# Machine-learning estimates for possibly hypothetical materials

[ML-r2SCAN and r2SCAN+rVV10] Bi2O2S (C2/c): ε_s = 57
[an ML model of a dielectric-dependent hybrid with spin–orbit coupling] junction between strontium stannate and Sr0.5Pb0.5Hf0.25Ti0.75O3, strained to GdScO3 (001) (remark: this method failed a lab check): conduction band lineup (Sr0.5Pb0.5Hf0.25Ti0.75O3 measured from SrSnO3) = -0.2 eV
[ML-r2SCAN+rVV10] erbium(0001)/titanium dioxide (110) (P42/mnm), coincidence cell 2 (remark: this method failed a lab check): separation work = 3.4 J m-2
[ML-r2SCAN+rVV10] InGaAs2(112) [zincblende (110)]/RbSmO2(0001) (remark: this method failed a lab check): separation work = 0.3 J m-2
[ML-r2SCAN+rVV10] (10-2) BiGa7Sm8S24 surface (No. 4) (remark: 4f levels left out): ionization potential = 5.8 eV
[ML-r2SCAN+rVV10] (10-10) AlBeCuSi2S7 surface (No. 169): specific surface energy = 0.6 J m-2
[an ML model of a dielectric-dependent hybrid with spin–orbit coupling] junction between β-Al0.5In0.25Ga1.25O3 and β-AlGaO3, strained to β-In0.25Ga1.75O3 (010) (remark: this method failed a lab check): valence band lineup (β-Al0.5In0.25Ga1.25O3 measured from β-AlGaO3) = 0.1 eV
[ML-r²SCAN] InAgCa2N2H2 (No. 53): formation energy per atom = -0.5 eV/atom
[ML-r2SCAN+D3] amorphous As28Si7Te65 (remark: a learned potential made the glass): estimated band gap excluding tail states = 1.0 eV
[an ML model of the study of adsorption in HSE06+D4 (starting from r2SCAN's structures)] (121) PdYP surface (No. 62): adsorption energy of chlorine from HSE06 with the D4 dispersion correction = -2.3 eV
[ML-r²SCAN] KBa16Sr2SiPd10 (R3m): estimated electronic band gap = 0.0 eV
[ML-r2SCAN+rVV10] GeC6P2H18Cl4 (No. 14): hole effective mass m_p* = 5 m₀
[ML-r²SCAN] Ca2Ge3 (No. 43): electrical resistivity at 300 K = 103 μΩ·cm
[ML-r²SCAN] Nb3Sb(AsO4)6 (R3) (remark: without LO-TO splitting): ω_max(Γ) = 1033 1/cm
[ML-r2SCAN+rVV10 with HSE06 band edges] P63/mmc V2AlC(0001) on R-3m CaGa2As2(10-14) (remark: this method failed a lab check): barrier height Φ_Bn = 0.6 eV
[an ML model of the study of adsorption in HSE06+D4 (starting from r2SCAN's structures)] Cr3S4 (R-3), (10-11) surface: adsorption energy E_ads of OH calculated using HSE06 with the D4 dispersion correction = -0.3 eV
[ML-r2SCAN+rVV10] PuPdRbS3 (No. 11): estimated electronic band gap = 0.0 eV
[ML-r²SCAN] Sr2La6Y2S3O11 (P-1): ε_∞ (r2SCAN) = 4.5
[ML-r²SCAN] BiCdAsS (No. 160), interchange of one Cd atom and one Bi atom, charge: 0: formation energy of a close antisite pair = 0.8 eV
[ML-r²SCAN] Cd5Er (No. 65): formation energy per atom = -0.2 eV/atom
[ML-r2SCAN with HSE06 band edges] NbRh on aluminum antimonide (001) (remark: this method failed a lab check): barrier height Φ_Bn = 1.0 eV
[ML-r²SCAN] Sr7Sn3Se2 (Cmmm): bare plasma frequency ω_pl = 1.4 eV
[ML-r2SCAN+rVV10 with HSE06 band edges] sodium oxide (111)/Y3TaO7(100) heterojunction: valence band lineup (Na2O measured from Y3TaO7) = 0.5 eV
[ML-RPBE] (10-1) Rh2ZnSiS6 surface (No. 4): H adsorption energy (RPBE) = 0.0 eV